Estimated by a model fitted to DFT

Crystal  Symmetry  Case  Functional  Remark  Result
diamond-cubic Ge  Fd-3m  In substituting for Ge paired with a Mg_Ge substitution  ML-estimated HSE06  -  binding energy of the complex formed via In_Ge(-1) + Mg_Ge(-2) + 3 h⁺ → In_Ge–Mg_Ge(0) 0.11 eV
4H-SiC  -  nearest-neighbor pair of an O_i interstitial and a Sc_Si substitution  ML-estimated HSE06  -  fixed-charge binding energy (q = -1) 0.73 eV
zinc-blende ZnSe  -  Pd interstitial with charge +1  ML-estimated r2SCAN  -  migration energy 0.26 eV
diamond cubic Si  Fd-3m  single La atom replacing Si and Be on the Si sublattice side by side  estimated HSE06  shallow levels aren't counted  transition level above valence band (0/-1) 0.56 eV
YOF  -  S interstitial [+2], rhombohedral  ML-predicted r2SCAN  -  migration barrier 1.48 eV
2H-WS2  P63/mmc  complex of one Se atom in place of a host S atom and a single As atom replacing S at nearest-neighbour separation  estimated HSE06  -  pair binding energy (As_S(0) + Se_S(0) → As_S–Se_S(0)) -0.04 eV
Hf0.5Zr0.5O2 in hafnia's polar orthorhombic form, with Hf and Zr in alternate (001) planes  -  interstitial N atom and La on the Hf sublattice side by side  surrogate HSE06  shallow levels aren't counted  +1/0 thermodynamic level (from VBM) 2.03 eV
monoclinic ZrO2  -  Cu_Zr-Ti_Zr complex  estimated HSE06  -  complex binding energy, Cu_Zr(-3) + Ti_Zr(-1) → Cu_Zr–Ti_Zr(-4) -0.29 eV
BAs  -  Ta in interstitial configuration carrying total charge +1, zinc-blende  ML-r2SCAN  -  migration enthalpy 2.73 eV
Cu2O  -  interstitial Si [-2], cuprite  surrogate r2SCAN  -  activation energy for migration 0.7 eV
rutile GeO2  -  vacancy of Ge next to interstitial C  ML-predicted HSE06  shallow levels aren't counted  transition level above valence band (+3/+2) 0.48 eV
C  Fd-3m  C-site Bi with an adjacent C vacancy in charge state 0, diamond-cubic  ML-predicted r2SCAN  -  migration barrier 10.66 eV
wurtzite GaN  -  Co_i interstitial beside a vacancy on the nitrogen site  ML-predicted HSE06  -  E_B (neutral) 2.09 eV
monoclinic Ga2O3  -  F_i-H_i pair  estimated HSE06  shallow levels aren't counted  ε(+1/0) above the valence band maximum 0.7 eV
alpha-quartz SiO2  -  nearest-neighbor pair of tellurium replacing an oxygen atom and carbon on the silicon site  ML-HSE06  -  equilibrium binding energy at the valence band's top 1.93 eV
SiGe, ordered as zinc blende (the real alloy is random)  -  N-on-Ge substitution paired with the S-on-Ge substitution at nearest-neighbour distance  ML-predicted HSE06  -  complex binding energy, N_Ge(-1) + S_Ge(0) → N_Ge–S_Ge(-1) 0.84 eV
3C-GaP  -  Li-on-Ga substitution and the Li interstitial on neighbouring sites  surrogate HSE06  -  association energy for Li_Ga(-2) + Li_i(+1) → Li_Ga–Li_i(-1) 1.19 eV
alpha-SnO  -  complex of a Cl substitutional on O and an interstitial vanadium atom  estimated HSE06  shallow levels aren't counted  (3+/4+) defect level above the top of the valence band 0.21 eV
h-BN  P63/mmc  S_N substitution beside a Ge_B substitution  estimated HSE06  -  charge-neutral pair binding energy 3.56 eV
Si2N2O  Cmc21  fluorine atom occupying an oxygen site paired with a Mg_Si substitution  estimated HSE06  shallow levels aren't counted  depth of the -1/-3 level below the CBM 0.91 eV
anatase TiO2  I41/amd  substitutional F on the O site and the Cr interstitial side by side  surrogate HSE06  -  binding energy for all-neutral constituents 0.09 eV
wurtzite BeO  -  Ba_Be-Cu_Be complex  surrogate HSE06  shallow levels aren't counted  +1/0 level below the conduction band minimum 8.1 eV
indium phosphide (InP)  -  phosphorus-site nitrogen paired with an interstitial vanadium atom  ML-predicted HSE06 hybrid DFT  -  pair binding energy (N<sub>P</sub><sup>×</sup> + vanadium<sub>i</sub><sup>×</sup> ⇌ (N<sub>P</sub>–vanadium<sub>i</sub>)<sup>×</sup>, energy released on pairing) 0.53 eV
bulk 2H-MoS2  -  Ca on Mo's site next to Zr on Mo's site  surrogate HSE06  shallow levels aren't counted  energy of the 0/-1 transition above the valence band top 0.04 eV
zinc-blende GaSb  -  one Ni atom in place of a host Ga atom next to a vacancy left by a missing Sb atom  ML-HSE06  shallow levels aren't counted  0/-2 ionization level above the VBM 0.56 eV
B1 MgO  -  complex of barium on the magnesium site and interstitial manganese  surrogate HSE06  -  pair binding energy for a Fermi level at the conduction band's bottom 0.27 eV
sapphire (alumina)  -  Cr interstitial paired with the vanadium interstitial  ML-HSE06  -  association energy for (Crᵢ–vanadiumᵢ)•••••• from Crᵢ••• + vanadiumᵢ••• (isolated defects minus complex) -2.42 eV
monoclinic HfO2  -  Re atom occupying a Hf site beside substitutional Nb on the Hf sublattice  surrogate HSE06  -  fixed-charge binding energy (q = -2) 0.06 eV
tetragonal SrTiO3  -  single Fe atom replacing Sr as a nearest neighbour of Ta substituting for Sr  estimated HSE06  -  pair binding energy for a Fermi level at the conduction band's bottom 0.17 eV
bixbyite In2O3  Ia-3  complex of phosphorus in place of one indium atom and a Cl_i interstitial  estimated HSE06  shallow levels aren't counted  +3/+1 ionization level above the VBM 1.9 eV
hafnon, HfSiO4  -  diffusing Co interstitials in the +2 charge state  estimated r2SCAN  -  diffusion barrier 0.58 eV
wurtzite AlN  P63mc  Cl_i defect as a nearest neighbour of Ag occupying one Al site  ML-estimated HSE06  shallow levels aren't counted  -1/-3 level, VBM-referenced 4.31 eV